Gd8Mg7O20Zn (space group Cmcm), (021) face by ML-r²SCAN+U -> surface energy per unit area 1.26 J m⁻²